Surrogate-model predictions for known or invented materials.

Formula  Symmetry  Case  Method  Remark  Result
amorphous Zn0.59W0.26In0.15O1.595  -  -  ML-r2SCAN+rVV10  a learned potential made the glass  material density 6.26 g/cc
monoclinic CdMgW2O8  P2/c  neutral vacancy on the O sublattice, at the O-rich extreme  ML-r2SCAN+U  -  defect formation enthalpy ΔH_f 5.03 eV
monoclinic BaY2TiO6  Pc  Fe substituting for Y  ML-r2SCAN with HSE06 band edges  further charges may be stable  acceptor ionization energy (0/-) 3.04 eV
rhombohedral CaSc2Sb  R-3m  -  ML-r2SCAN+rVV10  -  bare plasma frequency ω_pl 1.90 eV
Mg2CoSb2O8  C2/c  -  ML-r2SCAN, with HSE06's ε∞  -  static ε_r 9.6
monoclinic Be9Zn4Se12S  C2  -  ML-hybrid DFT (HSE06)  -  high-frequency dielectric constant 5.65
cubic ScIn3O6  Ia-3  vacancy on the O sublattice, Δμ at the growth limit of lowest defect ΔH_f  ML-r2SCAN with HSE06 band edges  further charges may be stable  formation energy ΔE_f with the Fermi level at the center of the bandgap -0.40 eV
rhombohedral MgGa2TeSe3  R3m  -  ML-r2SCAN+rVV10  -  bulk modulus B_0 38.4 GPa
orthorhombic MgZn3Te4  Amm2  Zn antisite on the Te site  ML-hybrid DFT (HSE06)  further charges may be stable  acceptor ionization energy (0/-) 1.63 eV
amorphous Si0.89N0.11 (2.723 g/cm3)  -  -  ML-r2SCAN+rVV10  a learned potential made the glass  modulus of elasticity in tension 147 GPa
monoclinic Rb3GdI6  C2  -  ML-r2SCAN and r2SCAN+rVV10  -  static ε_r 5.85
tetragonal NaInSe2(110) surface  I-42d  -  ML-DFT (r2SCAN)  -  VBM depth below vacuum 5.85 eV
orthorhombic SrCdZn2S4  Pccm  -  ML-DFT (r2SCAN)  -  bulk modulus B_0 56 GPa
monolayer SnS on Td-MoTe2  -  -  ML-r2SCAN+rVV10 with HSE06 band edges  this method failed a lab check  n-type SBH 1.62 eV
Na2GeTe3  F222  Te vacancy  ML-r2SCAN+rVV10 with HSE06 band edges  further charges may be stable  acceptor ionization energy (0/-) 1.22 eV
monoclinic LaCoC2(11-1) surface  Cc  -  ML-DFT (r2SCAN)  -  work function Φ 2.51 eV